B2P3N7 (space group #113) | ML-QSGW | estimated bandgap energy: 6.58 eV
barium orthotitanate (space group #14), aluminum-on-titanium substitution (AlTi) | ML-HSE (remark: further charges may be stable) | (0/1-) charge transition level above the VBM: 1.18 eV
C7H8N2OS2 (space group #2) | ML-r²SCAN+U | estimated bandgap energy: 2.63 eV
Y4Cu5Ni2GeAu (space group #164) | ML-r²SCAN | estimated bandgap energy: 0.00 eV
(112)-oriented InCa3P3 surface (space group #62) | an ML model of the study of adsorption in HSE06+D4 (starting from r²SCAN+rVV10's structures) | CO adsorption energy (HSE06+D4): -0.69 eV
SnCdRb2O4 (space group #82) | ML-r²SCAN | low-frequency dielectric constant: 9.0
Np(P2S6)2 (space group I41/a), (100) surface, from the bulk band edges | ML-HSE | ionization potential (IP): 7.11 eV
Ti3GeN2 (space group P63/mmc), (10-12) surface | ML-RPBE | energy of hydrogen adsorption with the revised Perdew–Burke–Ernzerhof (RPBE) functional: -0.68 eV
Mg3Al2Ge3O12 (space group P21/c) | ML-r²SCAN+rVV10 | incompressibility: 146 GPa
Hf3Sc4O12 (space group #146) | ML-r²SCAN | modulus of rigidity: 87 GPa
Cd17BeI32Br2 (space group #166) | ML-r²SCAN+rVV10 | estimated bandgap energy: 1.73 eV
P63/mmc ScTe(10-10) on P63/mmc MoS2(0001) | ML-r²SCAN+rVV10 with HSE06 band edges (remark: this method failed a lab check) | n-SBH: 0.32 eV
bilayer HgBi2S4 | ML-r²SCAN+rVV10 (remark: this method failed a lab check) | work of separation: 0.501 J m⁻²
Fd-3m Y2Ti2O7(100) on R-3m Ba3V2O8(0001) | ML-r²SCAN+rVV10 (remark: this method failed a lab check) | work of separation: 1.10 J m⁻²
SnCuLa2O6 (space group #14) | ML-HSE | estimated bandgap energy: 3.22 eV
CuAl (space group Pm-3m), (111) surface | ML-r²SCAN | work function φ: 4.46 eV